compound, symmetry, system, functional, remark, result
tetragonal Al₃Ti₃BaP₆N₄, I4̄2d, -, ML-DFT (r2SCAN), -, ω_p 1.8 eV
In0.25Ga0.75P/GaP on GaAs(001), -, -, ML-HSE06+SOC, this method failed a lab check, VBO (first layer − the second layer) -0.1 eV
orthorhombic Ni₃Ta₂O₈, Pbam, "Ni vacancy, in the growth environment that most promotes this defect", ML-r2SCAN with HSE06 band edges, further charges may be stable, energy of defect formation with the Fermi level at the gap centre 1.1 eV
"crystalline HfNbC₂ gate on a-HfO₂, interfacial oxygen 7 nm⁻²", -, -, ML-DFT (r2SCAN), a learned potential made the glass; this method failed a lab check, EWF 3.8 eV
monoclinic Pd₉AgGa₄Sc, C2, -, ML-DFT (r2SCAN), -, formation energy -0.6 eV per atom
Fm3̄m PbS(111) grown on Fddd Sc₂S₃(001), -, -, ML-r2SCAN+rVV10 with HSE06 band edges, -, VBO (film − the substrate) 1.1 eV
monoclinic AsSbSe₃, P2₁/c, -, ML-r2SCAN+D4, -, predicted electronic band gap 1.4 eV
rhombohedral PtMnO₃, R3c, Mn-site Li, ML-DD-RSH-CAM, further charges may be stable, (1+/0) CTL above the VBM 0.2 eV
GaN/a-Al₀.₉La₀.₁O₁.₅ interface, -, -, ML-r2SCAN with hybrid band edges, a learned potential made the glass; this method failed a lab check, CBO (insulator − the semiconductor) 2.6 eV
"glassy Se-Si-Ge (39 at.% Si and 22 at.% Ge, balance Se)", -, -, ML-r2SCAN with HSE06's shift, a learned potential made the glass; this method failed a lab check, predicted band gap energy by the Tauc method 1.3 eV
β-Al₀.₅In₀.₂₅Ga₁.₂₅O₃/β-Al₁.₅Ga₀.₅O₃ heterojunction (substrate: β-In₀.₅Ga₁.₅O₃(001)), -, -, an ML model of a dielectric-dependent hybrid+SOC, this method failed a lab check, CBO (second layer − the first layer) 0.9 eV
orthorhombic Zr₂HfSc₆, Amm2, -, ML-DFT (r2SCAN), -, predicted electronic band gap 0.0 eV
PbZrO₃/LaScO₃ heterojunction (substrate: LaSc₀.₂₅In₀.₇₅O₃(001)), -, -, an ML model of a dielectric-dependent hybrid+SOC, this method failed a lab check, VBO (first layer − the second layer) 0.8 eV
cubic Co₇Ge₂, Im3̄m, -, ML-DFT (r2SCAN), -, resistivity ρ at 300 K 20 μΩ-cm
interface between Cu₃Au(111) and LiF(001), -, -, ML-r2SCAN+rVV10 with HSE06 band edges, -, Schottky barrier height for electrons 6.4 eV
Sm3AsO7, P21/c, temperature: 300, ML-DFT (r2SCAN), -, "average LTC at 300 K excluding isotope scattering, from r2SCAN Boltzmann transport calculations 3.2 W m-1 K-1"